# Learned estimates of DFT results for materials that may not exist

When the triclinic As(H2PO3)2·H2O (001) surface (space group P-1) (from the bulk band edges) is calculated with ML-HSE06, the VBM depth below vacuum is 7.61 eV.

We ran ML-r²SCAN on the rhombohedral ordered Sr0.5Ca0.5S (10-17) surface (space group R-3m) (from the bulk band edges) and found that its VBM depth below vacuum is 4.71 eV.

We ran ML-HSE06 on the triclinic CdAlI4 (1-11) surface (space group P-1) (from the bulk band edges) and found that its VBM depth below vacuum is 6.44 eV.

We ran ML-r2SCAN+rVV10 on the orthorhombic Ca3P4 (130) surface (space group Fdd2) (from the bulk band edges) and found that its VBM depth below vacuum is 4.05 eV.

When the tetragonal ZrTi2Ni4Sb4 (101) surface (space group I-42m) (from the bulk band edges) is calculated with ML-r²SCAN, the VBM depth below vacuum is 4.67 eV.

We ran ML-HSE06 on the monoclinic SrC2 (100) surface (space group P21/c) (from the bulk band edges) and found that its VBM depth below vacuum is 4.99 eV.

We ran ML-r²SCAN on the rhombohedral K4MgBi2 (01-18) surface (space group R-3m) (from the bulk band edges) and found that its VBM depth below vacuum is 2.82 eV.

We ran ML-r²SCAN on the hexagonal GaS (10-12) surface (space group P63/mmc) (from the bulk band edges) and found that its VBM depth below vacuum is 5.76 eV.

When the (010) surface of Mg3S2Se (space group Cc) (from the bulk band edges) is calculated with ML-HSE06, the VBM depth below vacuum is 7.02 eV.

When the orthorhombic Zn3Mn2O7 (110) surface (space group Cmc21) (from the bulk band edges) is calculated with ML-r2SCAN+U, the VBM depth below vacuum is 6.88 eV.

When the (13-3) surface of CrSO4·3H2O (space group Cc) (from the bulk band edges) is calculated with ML-r2SCAN+U, the VBM depth below vacuum is 4.80 eV.

We ran ML-r²SCAN on the monoclinic BaSr5O6 (10-1) surface (space group C2/m) (from the bulk band edges) and found that its VBM depth below vacuum is 3.80 eV.

When the orthorhombic La4P2O3S6 (110) surface (space group Iba2) (from the bulk band edges) is calculated with ML-r²SCAN, the VBM depth below vacuum is 5.60 eV.

We ran ML-HSE06 on the cubic LaNiBi (110) surface (space group F-43m) (from the bulk band edges) and found that its VBM depth below vacuum is 3.39 eV.

We ran ML-HSE06 on the (001) surface of MgCd3S4 (space group Cmcm) (from the bulk band edges) and found that its VBM depth below vacuum is 6.65 eV.

We ran ML-r²SCAN on the rhombohedral ScAl(BO3)2 (52-70) surface (space group R-3) (from the bulk band edges) and found that its VBM depth below vacuum is 8.07 eV.